Machine-learning estimates, not calculations

ML-estimated HSE06 predicts that the nearest-neighbour configuration of the Ni_i defect and Re on the Al sublattice in α-Al2O3 has a binding energy for Re_Al(-1) + Ni_i(0) → Re_Al–Ni_i(-1) of 1.31 eV.
ML-HSE06 predicts that aluminum replacing a hafnium atom paired with iron on the hafnium site in monoclinic HfO2 has an association energy for Al_Hf(0) + Fe_Hf(+1) → Al_Hf–Fe_Hf(+1) of 0.55 eV.
estimated HSE06 predicts that substitutional Te on the Si site paired with Ge at a site normally held by Si at nearest-neighbour distance in 3C-SiC [F-43m] has an energy released by the reaction Ge_Si(0) + Te_Si(+2) → Ge_Si–Te_Si(+2) of -0.08 eV.